Estimates from a network trained on simulations for materials that may not exist (not calculations).

Formula  Symmetry  System  Theory  Remark  (0/1-) defect level above the top of the valence band [eV]
CaZnAsF  P4/nmm  Li on Ca's site  ML-DD-RSH-CAM  further charges may be stable  0.01
Ba2InTaO6  P21/c  Ba on In's site  ML-r²SCAN with HSE06 band edges  further charges may be stable  1.12
4M-YSeF  -  Mg at the Y position  ML-r²SCAN with HSE06 band edges  further charges may be stable  0.41
ordered CuGa<sub>0.5</sub>Al<sub>0.5</sub>Te<sub>2</sub>  I-4  N at the Te position  ML-r²SCAN+rVV10 with HSE06 band edges  further charges may be stable  0.02
Ba3Ga3As5  R-3c  As on Ga's site  ML-r²SCAN+rVV10 with HSE06 band edges  further charges may be stable  1.06
ordered Ga<sub>0.5</sub>Al<sub>0.5</sub>P  I-42d  interstitial P  ML-HSE  further charges may be stable  1.36
K<sub>3</sub>VCo<sub>8</sub>Se<sub>7</sub>S<sub>5</sub>  F-43m  N at the S position  ML-HSE  further charges may be stable  0.78
Cu<sub>2</sub>MgGeTe<sub>4</sub>  I-42m  N at the Te position  ML-r²SCAN+rVV10 with HSE06 band edges  further charges may be stable  0.04
Y2O3  Ia-3  Zr on Y's site  ML-HSE  further charges may be stable  5.34
CuAlSe2  P-4m2  Mg on Al's site  ML-HSE  further charges may be stable  0.08
ordered W<sub>0.875</sub>Mo<sub>0.125</sub>Se<sub>2</sub>  P-6m2  H interstitial defect  ML-r²SCAN+rVV10 with HSE06 band edges  further charges may be stable  1.43
Sr<sub>2</sub>GaAlSe<sub>5</sub>  Cmc2<sub>1</sub>  Mg at the Al position  ML-r²SCAN+rVV10 with HSE06 band edges  further charges may be stable  0.38
BaCaTe4  P4/nbm  Sb on Te's site  ML-DD-RSH-CAM  further charges may be stable  0.09
Lu<sub>3</sub>AlO<sub>6</sub>  Cmc2<sub>1</sub>  Cu at the O position  ML-r²SCAN with HSE06 band edges  further charges may be stable  4.10
CdIn<sub>4</sub>P<sub>4</sub>S  R3m  Cd antisite on the In site  ML-r²SCAN+rVV10 with HSE06 band edges  further charges may be stable  0.04
BaNi(CO<sub>3</sub>)<sub>2</sub>  R-3c  Ba antisite on the Ni site  ML-DD-RSH-CAM  further charges may be stable  5.83